{"formula": "non-crystalline Fe73W9B18", "xc": "ML-r²SCAN", "remark": "a learned potential made the glass; the modulus is about 15% above a fully relaxed glass's", "Young modulus [GPa]": 176}
{"formula": "orthorhombic AgNiRh", "sg": "Imma", "xc": "ML-r²SCAN", "bulk modulus K [GPa]": 171}
{"formula": "ScB2 contact to InGaAs2 (110)", "xc": "ML-r²SCAN", "specific interfacial energy [J/m2]": 1.00}
{"formula": "tetragonal CuIn2AsTe2(0 0 1) surface", "sg": "I-4m2", "case": "from the bulk band edges", "xc": "ML-HSE", "ionization potential [eV]": 5.03}
{"formula": "triclinic SbAsS4", "sg": "P-1", "case": "tin-for-antimony substitution (Sn_Sb)", "xc": "ML-r2SCAN+rVV10 with HSE06 band edges", "remark": "further charges may be stable", "transition level ε(0/-) measured from the VBM [eV]": 0.99}
{"formula": "trigonal Ti3MoW2C6", "sg": "P3m1", "xc": "ML-HSE", "predicted electronic band gap [eV]": 0.00}
{"formula": "monoclinic Ca3ZnCoO6", "sg": "P2/c", "case": "at 300 K", "xc": "ML-r2SCAN+U", "isotopically pure lattice thermal conductivity [W/(m·K)]": 3.7}
{"formula": "Pt with Y in solid solution (600 K)", "xc": "ML-r²SCAN", "free energy of grain boundary segregation [eV]": -0.72}
{"formula": "Ge38Si13Sb32Te17 glass", "xc": "ML-r2SCAN+D3", "remark": "a learned potential made the glass", "E_form [eV atom⁻¹]": 0.05}
{"formula": "orthorhombic Sr2CeO4 (distrontium cerate)", "sg": "Pbam", "xc": "ML-r²SCAN", "average LTC at 300 K excluding isotope scattering, from r2SCAN Boltzmann transport calculations [W/(m·K)]": 6.6}
{"formula": "Ta2CS", "sg": "P63/mmc", "case": "neutral Ta vacancy, Ta-rich", "xc": "ML-r²SCAN", "E_form [eV]": 0.85}
{"formula": "BiTaO4", "sg": "P-1", "case": "interstitial H", "xc": "an ML model of the study of a defect (r2SCAN, against HSE06's band edges)", "remark": "further charges may be stable", "energy of formation of the defect with the Fermi energy at the gap centre, in the growth limit that favours it [eV]": 0.36}